ML estimates for real and hypothetical materials (not calculations)

With ML-r2SCAN, quasi-harmonic to first order, we obtain for SnPd$_3$O$_8$ in #12 an average linear CTE at 300 K (r2SCAN) of 6.0 ppm/K.

With ML-r2SCAN, quasi-harmonic to first order, we obtain for Be$_2$GeO$_4$ in #82 an average linear CTE at 300 K (r2SCAN) of 4.1 ppm/K.

With ML-r2SCAN meta-GGA, we obtain for GaYO$_3$ in #185 a direction-averaged coefficient of linear thermal expansion (CLTE) at 300 K of 7.3 ppm/K.

Calculations on MgZn2O3 in F-43m with ML-r2SCAN, quasi-harmonic to first order yield an average linear CTE at 300 K (r2SCAN) of 4.4 ppm/K.

With ML-r2SCAN, quasi-harmonic to first order, we obtain for AlRh$_3$Mg$_2$ in #36 an average linear CTE at 300 K (r2SCAN) of 10.1 ppm/K.

Calculations on Al$_2$ZnS$_4$ in #82 with ML-r2SCAN+rVV10, quasi-harmonic to first order yield an average linear CTE at 300 K (r2SCAN) of 6.7 ppm/K.

Calculations on MgTi2Mn4Pt2N5 in Cm with ML-r2SCAN, quasi-harmonic to first order yield an average linear CTE at 300 K (r2SCAN) of 9.5 ppm/K.

Calculations on Au$_2$Ge$_3$ in #194 with ML-r2SCAN meta-GGA yield a direction-averaged coefficient of linear thermal expansion (CLTE) at 300 K of 15.9 ppm/K.

Calculations on Be$_3$BaO$_4$ in #190 with ML-r2SCAN, quasi-harmonic to first order yield an average linear CTE at 300 K (r2SCAN) of 8.0 ppm/K.

With ML-r2SCAN, quasi-harmonic to first order, we obtain for PdCaSb in #62 an average linear CTE at 300 K (r2SCAN) of 15.3 ppm/K.

Calculations on CdAm$_2$N in #63 with ML-r2SCAN, quasi-harmonic to first order yield an average linear CTE at 300 K (r2SCAN) of 15.3 ppm/K.

Calculations on Ti$_8$CN$_7$ in #225 with ML-r2SCAN meta-GGA yield a direction-averaged coefficient of linear thermal expansion (CLTE) at 300 K of 6.9 ppm/K.

With ML-r2SCAN+rVV10, we obtain for CdSe in #186 a direction-averaged coefficient of linear thermal expansion (CLTE) at 300 K of 3.3 ppm/K.

With ML-r2SCAN meta-GGA, we obtain for Ta3AgAl2C in P-62m a direction-averaged coefficient of linear thermal expansion (CLTE) at 300 K of 7.6 ppm/K.

With ML-r2SCAN, quasi-harmonic to first order, we obtain for CuMoRh$_2$ in #55 an average linear CTE at 300 K (r2SCAN) of 9.3 ppm/K.

With ML-r2SCAN meta-GGA, we obtain for PdN in #194 a direction-averaged coefficient of linear thermal expansion (CLTE) at 300 K of 9.5 ppm/K.